LiSrIBr2 (C2) was studied in ML-r²SCAN+rVV10, where its electron effective mass equals 0.46 m₀.
SrB4Te7 (Pmn21, #31) was studied in ML-r²SCAN+rVV10, where its electron effective mass equals 0.54 m₀.